# Estimates from a network trained on simulations for known or invented materials (not first-principles results)

| Crystal | Space group | Functional | Resistivity at 300 K [μΩ cm] |
|---|---|---|---|
| HfTi6Se10 | P63mc, #186 | ML-DFT-PBEsol | 163 |